Surrogate-model predictions

Formula  Theory  Remark  Work per unit area to separate the interface into two free surfaces [J m⁻²]
P4/mmm FePt(100) on Fddd RuGa2(010)  estimated r²SCAN+rVV10  this method failed a lab check: work of separation  3.4
I41/amd HfSiO4(100) on F-43m Li2AgSb(110)  estimated r²SCAN+rVV10  -  0.8